Machine-learning estimates, not calculations

With estimated r²SCAN, we obtain for interstitial W diffusion in indium phosphide (doubly positive) a migration barrier of 1.26 eV. With ML-r²SCAN, we obtain for As migration by the vacancy mechanism in NiSi2 (Fm-3m) (fluorite-type, on Ni's site, paired with a vacancy of Ni) a migration barrier of 3.02 eV. Calculations on interstitial S diffusion in aluminum nitride (doubly positive) with estimated r²SCAN yield a migration barrier of 1.66 eV. With ML-predicted HSE06, we obtain for interstitial Zn diffusion in monoclinic zirconia (net charge 0) a migration barrier of 2.08 eV. With surrogate HSE06, we obtain for the O–vacancy pair moving on the F sublattice in orthorhombic yttrium fluoride (doubly positive) a migration barrier of 0.62 eV. Calculations on the W–vacancy pair moving on the Cd sublattice in cadmium telluride (doubly negative) with ML-predicted HSE06 yield a migration barrier of 1.66 eV. Calculations on interstitial Ru diffusion in rhombohedral yttrium oxyfluoride (singly positive) with surrogate HSE06 yield a migration barrier of 2.06 eV. Calculations on Mn migration by the interstitial mechanism in InGaZnO4 (P2/m) (ordered crystalline, charge 0) with ML-estimated HSE06 yield a migration barrier of 0.45 eV.